Surrogate-model predictions

[surrogate r2SCAN+rVV10] face-centered cubic gold(110)/tetragonal titanium diantimonide (110): interface separation energy = 2.21 J/m2
[surrogate r2SCAN+rVV10] hexagonal Zr5Si3(10-10)/tetragonal iron platinum (001): interface separation energy = 4.87 J/m2
[surrogate r2SCAN+rVV10] hexagonal titanium(10-11)/rhombohedral Ti5Al2C3(0001): interface separation energy = 4.08 J/m2
[surrogate r2SCAN+rVV10] cubic Mo3Ga(111)/hexagonal ruthenium(0001): interface separation energy = 5.18 J/m2
[surrogate r2SCAN+rVV10] tetragonal dinickel boride (101)/orthorhombic AlInN2(100) [wurtzite (11-20)] (remark: this method failed a lab check: work of separation): interface separation energy = 2.21 J/m2
[surrogate r2SCAN+rVV10] face-centered cubic aluminum(110)/3C-Ag(100): interface separation energy = 1.78 J/m2
[surrogate r2SCAN+rVV10] face-centered cubic platinum(110)/hexagonal zirconium(10-10): interface separation energy = 6.22 J/m2
[surrogate r2SCAN+rVV10] orthorhombic zirconium monosilicide (001)/anti-K2NiF4-type Ca4P2O(101) (remark: this method failed a lab check: work of separation): interface separation energy = 1.23 J/m2
[surrogate r2SCAN+rVV10] cubic HfRu(100)/tetragonal diiron boride (001): interface separation energy = 4.74 J/m2
[surrogate r2SCAN+rVV10] interface between calcium(001) and nickel monosilicide (210) (MnP structure) (remark: this method has passed no lab check, and failed one on pairs that react): work of interfacial separation per unit area = 2.47 J/m2
[surrogate r2SCAN+rVV10] CsCl-type TiTc(110)/cubic Nb3Pt(110): interface separation energy = 4.68 J/m2
[surrogate r2SCAN+rVV10] Pm-3m CsBr(110) on Cmc21 BaZnF4(010): interface separation energy = 0.57 J/m2